Values estimated by a neural network for materials that may not exist (not simulated directly)

| compound | symmetry | functional | result |
|---|---|---|---|
| Zr2Nb3Ir | R-3m | ML-r²SCAN | predicted E_gap 0.00 eV |
| trigonal Hf2Ge2S7 | P-31m | ML-r²SCAN | electronic part of the relative permittivity at the r²SCAN level 6.72 |